Q: What does ML-HSE06 with spin–orbit coupling give for the junction between In0.1875Ga0.8125As and GaAs on a (110) Ge substrate (remark: this method failed a lab check)?
A: The VBO (In0.1875Ga0.8125As − GaAs) is 0.11 eV.